| formula | space group | system | theory | remark | result |
|---|---|---|---|---|---|
| triclinic K12Rb4Ca3MgP56 | P1, no. 1 | temperature: 300 | ML-DFT (r2SCAN) | - | r2SCAN-BTE orientationally averaged lattice thermal conductivity at 300 K in the isotopically pure limit 0.308 W/m·K |
| SrCo7F16 | P1 | - | ML-r2SCAN+U and HSE06 | - | total (electronic + ionic) dielectric constant 7.4 |
| IrPTe | Pmn21 | interstitial Ir | ML-r2SCAN+rVV10 with HSE06 band edges | further charges may be stable | (+/0) charge transition level above the VBM 0.52 eV |
| cubic Fe3VN4(100) slab | P-43m, no. 215 | - | ML-DFT (r2SCAN) | - | work function φ 4.22 eV |